Properties predicted by machine learning for materials that may not exist

Crystal & Functional & Unrelaxed work of separation [J/m²] \\
\hline
1L InSe/Zn (0001) interface & ML-r2SCAN+rVV10 & 0.3 \\
1L h-BN/Ag (111) interface & ML-r2SCAN+rVV10 & 0.4 \\
1L TiS$_3$/ZrN (100) interface & ML-r2SCAN+rVV10 & 2.8 \\
1L SnS$_2$/VN (100) interface & ML-r2SCAN+rVV10 & 0.9 \\
1L HfSe$_2$/AuAl$_2$ (111) interface & ML-r2SCAN+rVV10 & 0.7 \\
monolayer GeSe on PtTe & ML-r2SCAN+rVV10 & 0.4 \\
monolayer SnSe on ZrSiS & ML-r2SCAN+rVV10 & 0.4 \\
1L WSi$_2$N$_4$/Cu (110) interface & ML-r2SCAN+rVV10 & 0.5 \\
1L WSe$_2$/Ag (111) interface & ML-r2SCAN+rVV10 & 0.6 \\
monolayer GeS on Ir(100) & ML-r2SCAN+rVV10 & 3.5 \\
1L h-BN/VS$_2$ interface & ML-r2SCAN+rVV10 & 0.3 \\
1L Bi$_2$Se$_3$/Cu (111) interface & ML-r2SCAN+rVV10 & 1.1 \\
monolayer α-In2Se3 (tetrahedral In down) on Rh(100) & ML-r2SCAN+rVV10 & 3.2 \\
monolayer ZrS3 on Rh(111) & ML-r2SCAN+rVV10 & 2.6 \\
1L MoSe$_2$/Tl (0001) interface & ML-r2SCAN+rVV10 & 0.5 \\
1L MoSSe (Se side down)/Au (110) interface & ML-r2SCAN+rVV10 & 0.8 \\